Machine-learning estimates (not calculations):

* GaSi3 (P-1, No. 2): ML-r2SCAN meta-GGA N(EF) 0.077 per eV per atom
* Ca3Ti4Ga4 (Immm, No. 71): ML-r2SCAN meta-GGA net magnetization 0.001 μB/atom
* TlLi2Al3P2Te2At2 (P3m1, No. 156): ML-r2SCAN+rVV10 E-modulus 42.0 GPa
* La5Ga2Bi (I4/mcm, No. 140): ML-r2SCAN meta-GGA universal anisotropy index (5G_V/GR + KV/KR − 6) 0.80
* PtPd4In5 (P4/mmm, No. 123): ML-r2SCAN meta-GGA vm 1.87 km/s
* HfMgGaAl (Pmmm, No. 47): ML-r2SCAN meta-GGA E-modulus 178 GPa
* Cu4S(SH)4F2 (P4/mbm): ML-r2SCAN+U largest atom-resolved magnetic moment 0.55 μB
* Li2KScCl6 (P1, No. 1): ML-r2SCAN+rVV10 shifted to the HSE06 gap long-wavelength refractive index 1.67
* Zn2VSe6 (C2/m, No. 12): ML-r2SCAN+rVV10 constant-volume specific heat capacity at 298 K 0.328 J/(g K)
* K2NpBr4F2 (C2/m): ML-r2SCAN+rVV10 net magnetization 0.192 μB/atom
* Ba2LaAlO5 (Fmmm, No. 69): ML-r2SCAN+U density ρ 6.02 g/cm³
* Cs2Na2TiSe4 (Aea2, No. 41): ML-r2SCAN+rVV10 shifted to the HSE06 gap index of refraction for c-polarized light (589 nm) 2.20
* Cs3Ge2O (P-62m): ML-HSE06 hybrid DFT predicted minimum direct band gap 0.94 eV
* Y2V6Cu5Ru3O29 (Pmm2, No. 25): ML-HSE06, on the structure from r2SCAN+U, of the electrons alone, at long wavelengths birefringence 0.185
* BaSrCaAs2 (Ibam, No. 72), at 300 K: ML-r2SCAN+rVV10 median free path ℓ of the phonons that carry heat 6.9 nm
* Y2Mg5Si2Rh8 (P3m1, No. 156): ML-r2SCAN meta-GGA L* value 78.8
* In3Ag3Hg2Se6S2 (R-3m, No. 166): ML-r2SCAN+rVV10 and r2SCAN sum of infrared (IR) band intensities 3522 km/mol
* hexagonal niobium diselenide (0001)/cubic Co2MnAl (110) interface: ML-r2SCAN+rVV10 contact potential across the interface 0.99 eV
* C14H12BeN8S2 (P-1, No. 2): ML-r2SCAN+rVV10 band-gap shift per unit pressure -55 meV/GPa
* CaZn4O5 (P3m1): ML-r2SCAN meta-GGA electron effective mass including polaronic renormalisation 0.300 mₑ
* LiNpSbS4 (Imma, No. 74): ML-r2SCAN+rVV10 net magnetization 0.000 μB/atom
* C8H4CdN2O4 (Pnma, No. 62): ML-r2SCAN+rVV10 θ_Debye 304 K
* Hf2ZnPt5 (Pbam, No. 55): ML-r2SCAN meta-GGA real relative permittivity (n² − k²) at 633 nm 16.7
* Hf4CuC2Se (P-6m2, No. 187): ML-r2SCAN meta-GGA unscreened Drude plasma energy 3.30 eV